Estimates, from a fitted model

We study ZnSb4As4S, whose ML-estimated band gap is 0.85 eV.

Example 2.3. As0.08P0.92 has an ML-estimated E_g of 0.28 eV.